Rough figures, taken from calculations and perturbed at random

monoclinic HfO2, substitutional La on the Hf site and interstitial Cu side by side
functional: approximate HSE06
transition level above valence band (+1/0): 2.5 eV